Li2NiPd3 [P-62m], (10-13) surface by ML-r2SCAN meta-GGA -> specific surface energy 1.32 J/m2
rhombohedral KSiTe₃ [No. 148] by ML-HSE06 hybrid DFT -> predicted bandgap 1.52 eV
monoclinic Na₂PtRh₂O₆ [No. 12], point defect Rh_Na, at the chemical potential limit most favorable to the defect by ML-r²SCAN with HSE06 band edges (remark: further charges may be stable) -> midgap formation energy 2.12 eV
monoclinic Fe₂PdI₈ [No. 12] by ML-r²SCAN+U and HSE06 -> electronic dielectric constant 5.35